Estimated by a model fitted to DFT

wurtzite GaN, nearest-neighbour pair of As on the Ga sublattice and C substituting for N; ML-HSE06; binding energy of the +1 complex: 1.86 eV
cubic In2O3, molybdenum at an indium site beside substitutional manganese on the indium sublattice; ML-estimated HSE06; association energy for Mn_In(0) + Mo_In(+1) → Mn_In–Mo_In(+1): 0.15 eV